The numbers that follow are not calculations or measurements: all are machine-learned estimates of what the specified method would give. Some random noise has been added.

Within the surrogate DFT (r2SCAN) approximation, the bulk-to-interface segregation energy for the Ag_i defect at the plane of contact between Y₃Si₅ (AlB2 type with ordered vacancies) and SiGe(001) (remark: an idealized interface) takes the value -2.3 eV.
For the binding energy (neutral defects, energy cost of separating the pair) for a selenium–iron defect pair (Se_Ge–Feᵢ) in diamond-cubic Ge (Fd3̄m, no. 227), the surrogate hybrid DFT (HSE06) value is 1.4 eV.
The surrogate hybrid DFT (HSE06) result for the Eb (positive if bound) for neutral pair from neutral constituents of interstitial Ti next to interstitial Zr in diamond-cubic Ge (Fd-3m) is 1.70 eV.
Surrogate hybrid DFT (HSE06) puts the interstitial trapping energy for the defect in diamond cubic Si (Fd3̄m) made by adding the Pd_i defect to a vacancy decorated with four N on adjacent substitutional sites (remark: all defects neutral) at 0.65 eV.
Result for Cu(001)/C-terminated WC(0001) with 2.0 atoms/nm² of S between film and substrate (remark: this method has passed no lab check, and failed one on pairs that react), surrogate r2SCAN+rVV10 level, relaxed film-substrate work of separation: about 3.6 J/m^2.
Surrogate hybrid DFT (HSE06) | the Na_{i}-Mo_{i} complex in quartz-type GeO2 | pairing energy (neutral defects, isolated defects minus complex) | 0.7 eV
Note that the surrogate DFT (r2SCAN) relaxed separation work (lower of the values for leaving the impurity on the film or on the substrate) for a layer of Rh(111) on a substrate of corundum-structured Al₂O₃(0001) with 6.4e14 atoms/cm² of B sandwiched between them (remark: not checked against measurements) is about 2.4 J/m^2.
In the case of tetragonal zirconia-structured ZrO₂(101) covered first with B impurities at 9.5e14 cm⁻² and then with Ag(001) (remark: this method failed a lab check: a work of adhesion's change between two substrates), the relaxed separation energy per unit area from surrogate r2SCAN+rVV10 is about 1.40 J/m^2.
Q: What is the surrogate DFT (r2SCAN) dopant segregation energy (best interface site relative to the semiconductor interior, negative if the interface is preferred) for the Ti₅Ge₃/Ge(001) heterointerface hosting an extra Co atom between lattice sites (remark: an idealized interface)? A: about -2.9 eV.
Going by surrogate r2SCAN+rVV10, the work of separation (relaxed, with the impurity staying on whichever surface gives the lower energy) for Mg(0001) deposited over O at 1.00 monolayer coverage on LiF(110) (remark: this method failed a lab check: a work of adhesion's change between two substrates) should be about 1.36 J/m^2.
